Estimates, from a fitted model

# ML-estimated mean atomic volume [Å³]; ML-estimated Debye temperature [K]; ML-estimated formation enthalpy [eV/at.]
Tm2Sn5Hg5Pd2Pb is 22.9 170 -0.43
Mg2Cu2P2H12S15 is 16.38 290 -0.47
La5V3Cr6Br7 is 23.3 230 -0.96
Zn3Y4S6F6 (I-43m) is 17.43 350 -2.72
BaHo2Mg0.05Zn0.95O5 is 13.76 390 -3.29
Rb3Cd3InP4 is 27.8 210 -0.43
Re3C6Te6F11 (Pnma) is 21.0 140 -0.90
CsInMgTe3 is 38.8 130 -0.91
InH2B6S4I4N2 is 23.2 170 -0.46
AlC3NSeSBr5 is 26.2 140 -0.28
InH3Cl2O8 is 12.47 260 -0.58
ordered K0.5Li0.5F is 13.68 430 -3.07
Ca2Cu7P6O24 is 11.35 500 -2.11
Na2BaN12 is 14.96 290 0.05
BaYb2PtO5 is 13.66 320 -2.85
Zn2C5H19V3N2O13 is 9.01 390 -1.09
EuFe(GeO3)2 is 12.73 400 -2.24
Ca5As3 is 26.7 310 -1.24
Ag5CoCuO2 is 14.32 210 -0.33
TmPd4Al is 16.24 290 -0.89
CsH5OF3 is 12.54 210 -1.65
CaPd7Au3 is 16.23 240 -0.28
BaTb2Se4 (Pnma) is 28.6 220 -2.23
Ba3MgGeN4 is 18.59 280 -0.81
KPrSiSe4 is 28.6 190 -1.45
Yb3Ge3O10F (P21/c) is 12.31 440 -2.92
Rb0.1K1.9NaH6N3 is 12.74 340 -0.34
SrCuGa3 (Cmcm) is 19.93 300 -0.41
Ca4MgRuO7 is 12.21 510 -2.79
GdYSe is 26.6 230 -1.43
C8H7ClO2Ru is 11.76 260 -0.19
SrAl4Rh2 is 17.81 380 -0.76